# Approximate values from a learned model for materials that may not exist (not calculations)

Task: estimate the ML-DFT-r2SCAN result for La2RhCuZn4 intermetallic (Amm2, no. 38).
Answer: ε″ (interband, 0.75 eV) 43.8

Q: What does ML-DFT-r2SCAN give for BeZr2O5 (P21/c)?
A: The energy separation to the next conduction band is 0.04 eV.

Task: estimate the ML-DFT-r2SCAN result for BaSr2MgZnAsRh2 (P1).
Answer: elastic stiffness C12 32 GPa

Task: estimate the ML-r2SCAN with HSE06 band edges result for F on O's site in Al2Se3O12 (Pbcn) (in the growth that favours it most) (remark: further charges may be stable).
Answer: ΔE_f(q = -1) with the Fermi energy at the VBM 4.65 eV